Rh6B2P (C2/m), (10-1) surface / ML-DFT (r2SCAN) / work function φ: 4.84 eV
Cu(111)/NbSi$_2$(11$\bar{2}$1) / ML-r2SCAN+rVV10 (remark: this method failed a lab check) / work of separation (WoS): 3.20 J/m2
monoclinic CN$_4$Sr$_4$ (P2$_1$/c, no. 14), neutral nitrogen-site vacancy, N-rich / ML-DFT (r2SCAN) / formation energy: 1.99 eV
Y/ZnO(0001) interface / ML-r2SCAN with HSE06 band edges (remark: this method failed a lab check) / n-type SBH: 0.13 eV
monolayer MoS2 on As(0001) / ML-r2SCAN+rVV10 / rigid work of separation: 0.28 J/m2
GaAs$_{0.75}$P$_{0.25}$/AlAs heterojunction grown on GaAs(001) / ML-HSE06 + SOC (remark: this method failed a lab check) / conduction band offset of AlAs with respect to GaAs$_{0.75}$P$_{0.25}$: -0.06 eV
orthorhombic N$_3$VZn$_2$ (Cmc2$_1$, no. 36), oxygen-on-nitrogen substitution / ML-hybrid DFT (HSE06) (remark: further charges may be stable) / trap level E$_t$ − E$_v$ (+/0): 1.93 eV
AlSb/GaAs$_{0.0625}$Sb$_{0.9375}$ heterojunction grown on ZnSe$_{0.5}$Te$_{0.5}$(001) / ML-HSE06 + SOC (remark: this method failed a lab check) / conduction band offset of GaAs$_{0.0625}$Sb$_{0.9375}$ with respect to AlSb: 0.03 eV
In$_{0.625}$Al$_{0.375}$As/In$_{0.25}$Ga$_{0.75}$Sb heterojunction grown on GaSb(001) / ML-HSE06 + SOC (remark: this method failed a lab check) / conduction band offset of In$_{0.25}$Ga$_{0.75}$Sb with respect to In$_{0.625}$Al$_{0.375}$As: 0.35 eV
Hg$_{0.125}$Mg$_{0.875}$S$_{0.75}$Te$_{0.25}$/In$_{0.75}$Al$_{0.25}$As heterojunction grown on InP(110) / ML-HSE06 + SOC (remark: this method failed a lab check) / valence band offset of Hg$_{0.125}$Mg$_{0.875}$S$_{0.75}$Te$_{0.25}$ with respect to In$_{0.75}$Al$_{0.25}$As: -1.13 eV
largely disordered Zn$_3$Zr electrode on a-Al$_2$O$_3$, with 4.5 O/nm² at the interface / ML-DFT (r2SCAN) (remark: a learned potential made the glass) / unrelaxed work of adhesion: 3.23 J/m2
cubic Li$_3$O$_4$Ta (I$\bar{4}$3m, no. 217) / ML-DFT (r2SCAN) / mean linear CTE at 300 K: 18.7 10⁻⁶/K